{"compound": "CuNb2O6", "space_group": "P21/c", "method": "ML-r2SCAN meta-GGA", "magnetization [T]": 0.004}